A rhodium-for-tungsten substitution (Rh_W) in Na2WO4 (space group Fddd, No. 70) was studied in ML-DFT-HSE06 (remark: further charges may be stable), where its (+1/0) thermodynamic transition level above the valence band edge equals 1.28 eV.
Within ML-DFT-HSE06, an iron-for-copper substitution (Fe_Cu) in Cu2ZnSnSe4 (space group I-4, No. 82) (remark: further charges may be stable) is found to have a (+1/0) thermodynamic transition level above the valence band edge of 0.74 eV.
Within ML-r²SCAN with HSE06 band edges, an iron-for-magnesium substitution (Fe_Mg) in MgZn2N2 (space group P-3m1, No. 164) (remark: further charges may be stable) is found to have a (+1/0) thermodynamic transition level above the valence band edge of 1.10 eV.
Within ML-r²SCAN+rVV10 with HSE06 band edges, a chlorine vacancy (V_Cl) in ICl (space group I4_1/amd, No. 141) (remark: further charges may be stable) is found to have a (+1/0) thermodynamic transition level above the valence band edge of 0.95 eV.